Approximate values from a learned model for materials that may not exist.

- Sr2Ir3PtGe4 (P-4m2): ML-DFT-r2SCAN daylight through a 10 nm film 37.4 %